These calculated values have been blurred a little, so none is exact.

Note on an oxygen divacancy in wurtzite beryllium oxide: binding energy of the complex for neutral pair from neutral constituents (positive = bound) with approximate DFT-HSE06 is about 0.1 eV.
[approximate DFT-HSE06] The binding energy of the complex for neutral pair from neutral constituents (positive = bound) for a pair made of a F-on-O substitution and a Nb-on-Ti substitution in anatase (titanium dioxide) is -0.54 eV.
The approximate DFT-HSE06 binding energy of the complex for neutral pair from neutral constituents (positive = bound) for a pair made of a Ca-on-Al substitution and a S-on-N substitution in wurtzite aluminum nitride is 4.5 eV.
Within approximate DFT-HSE06, the binding energy of the complex for neutral pair from neutral constituents (positive = bound) for Mg on Cu's site next to interstitial H in Cu2O (Pn-3m) (remark: the host may rearrange around Mg_Cu–H_i(0)) comes to about 1.4 eV.
Estimated binding energy of the complex for neutral pair from neutral constituents (positive = bound) for a pair made of a Li-on-Zn substitution and a Sn-on-Ga substitution in monoclinic IGZO (P2/m, an ordered alloy) (approximate DFT-HSE06): about 2.94 eV.
For reference, the approximate DFT-HSE06 binding energy of the complex for neutral pair from neutral constituents (positive = bound) for a pair made of a N-on-O substitution and a Si-on-Ge substitution in tetragonal germanium dioxide is about -0.32 eV.
We consider a pair made of a Ga-on-Ti substitution and an O vacancy in rutile titanium dioxide (P42/mnm) (remark: sensitive to the host's soft mode), for which the approximate DFT-HSE06 binding energy of the complex for neutral pair from neutral constituents (positive = bound) is about 3.62 eV.
Our approximate DFT-HSE06 estimate of the binding energy of the complex for neutral pair from neutral constituents (positive = bound) for a pair made of a C-on-P substitution and H in an interstitial position in zinc-blende indium phosphide (F-43m) is 2.21 eV.
Modelling a pair made of a Be-on-Ga substitution and a Cu-on-Ga substitution in cubic gallium arsenide with approximate DFT-HSE06, one finds that the binding energy of the complex for neutral pair from neutral constituents (positive = bound) is 0.17 eV.
System: a pair made of an Al-on-Sn substitution and an O vacancy in rutile tin dioxide; functional: approximate DFT-HSE06; binding energy of the complex for neutral pair from neutral constituents (positive = bound): about 2.4 eV.
We report the approximate DFT-HSE06 binding energy of the complex for neutral pair from neutral constituents (positive = bound) for Al on Ga's site next to Li on Ga's site in beta-Ga2O3 (C2/m) as about 0.0 eV.
The approximate DFT-HSE06 value of the binding energy of the complex for neutral pair from neutral constituents (positive = bound) for O on N's site next to Sc on Al's site in wurtzite AlN (P63mc) is 0.4 eV.
Note on a pair made of a Cl-on-Te substitution and a Ga-on-Cd substitution in zinc-blende cadmium telluride (F-43m): binding energy of the complex for neutral pair from neutral constituents (positive = bound) with approximate DFT-HSE06 is about 0.9 eV.
